compound; symmetry; system; method; remark; formation energy with Fermi level in mid gap [eV]
RuOsTe4; P21/c; O on Os's site, in the growth that favours it most; ML-r2SCAN+rVV10 with HSE06 band edges; further charges may be stable; 1.99
AgIn2PSe2; I-4m2; Mg on In's site, in the growth that favours it most; ML-r2SCAN+rVV10 with HSE06 band edges; further charges may be stable; 1.15